Note: every value here is a machine-learned estimate of the named method's result; none was calculated or measured. Some random noise has been added.

Modelling a layer of Rh(111) on a substrate of ThO2(111) with 0.56 ML of S sandwiched between them (remark: this method failed a lab check: a work of adhesion's change between two substrates) with estimated r²SCAN+rVV10, one finds that the relaxed separation work (lower of the values for leaving the impurity on the film or on the substrate) is about 0.5 J m-2.
Within the estimated r2SCAN meta-GGA approximation, the segregation energy (energy change on moving the dopant from inside the semiconductor to its most stable interface site) for an extra S atom between lattice sites at the interface between Mo and Si(110) (remark: an idealized interface) takes the value -3.2 eV.
Within the estimated r2SCAN meta-GGA approximation, the interface segregation energy (lowest-energy interface site minus semiconductor bulk site) for P at a site normally held by Si at the plane of contact between Sc2Pt (relaxed from COD 2106085) and Si(110) (remark: an idealized interface) takes the value -0.89 eV.
The estimated r2SCAN meta-GGA number for the segregation energy (energy change on moving the dopant from inside the semiconductor to its most stable interface site) of one Mn atom in an interstitial position at the junction of Li and SiGe(001) (remark: an idealized interface) is about -0.70 eV.
Entry for Sb(0001) bonded to rutile-type TiO2(110) with 1.83 ML of S in between (remark: this method failed a lab check: a work of adhesion's change between two substrates): estimated r²SCAN+rVV10 relaxed adhesion energy (work per area to split the interface, minimized over which surface keeps the impurity) = 0.40 J m-2.
Estimated dopant segregation energy (best interface site relative to the semiconductor interior, negative if the interface is preferred) for substitutional Bi at the junction of Er5Si3 and Ge(111) (remark: an idealized interface) (estimated r2SCAN meta-GGA): -2.4 eV.
Turning to diamond-cubic Ge (Fd-3m) containing the Mo interstitial attached to the Si3V cluster, the estimated HSE06 hybrid DFT interstitial trapping energy (energy before capture minus energy after, neutral charge states throughout) amounts to about 3.8 eV.
The estimated r2SCAN meta-GGA number for the dopant segregation energy of Mg2La (relaxed from COD 2206344) on Si(111) with the Zr interstitial at the interface (remark: an idealized interface) is -0.78 eV.
Entry for the silver–ruthenium complex (Ag_i–Ru_Al) in zinc-blende AlAs: estimated HSE06 hybrid DFT binding energy for neutral defects (energy released on pairing) = 1.1 eV.
The estimated r2SCAN meta-GGA functional places the energy of segregation (dopant at the optimal interface site minus dopant in the semiconductor) for a single In atom replacing Ge located at the Ge(110)/Be (hcp) boundary (remark: an idealized interface) at -1.04 eV.
For In(101) on TeO2(101) with B at 9.3 atoms per nm² between them (remark: not checked against measurements), estimated r2SCAN meta-GGA gives the work of separation after relaxation as 0.40 J m-2.
For the binding energy (positive if they attract) (between neutral defects) of a Li–Ru defect pair (Li_{Hf}–Ru_{i}) in monoclinic hafnium oxide (P2_1/c), estimated HSE06 hybrid DFT yields 6.18 eV.
